Estimated by a model fitted to DFT

When the nearest-neighbour configuration of an extra H atom between lattice sites and a single Be interstitial in wurtzite GaN in P63mc is calculated with ML-estimated HSE06, the energy gain upon Be_i(+2) + H_i(-1) → Be_i–H_i(+1) is 2.06 eV.
We ran estimated HSE06 on W on Ga's site next to a vacancy of Ga in beta-Ga2O3 in C2/m and found that its energy gain upon W_Ga(+2) + v_Ga(-2) → W_Ga–v_Ga(0) is 3.38 eV.
We ran ML-HSE06 on a complex of the Ga_Zn substitutional defect and the Sr-on-Ga substitution at nearest-neighbour separation in InGaZnO4 in P2/m (an ordered alloy) and found that its pair binding energy (Ga_Zn(+1) + Sr_Ga(-1) → Ga_Zn–Sr_Ga(0)) is 0.4 eV.
When Lu replacing a Hf atom paired with an extra, interstitial O atom in monoclinic HfO2 is calculated with ML-HSE06, the equilibrium binding energy at mid-gap is -0.13 eV.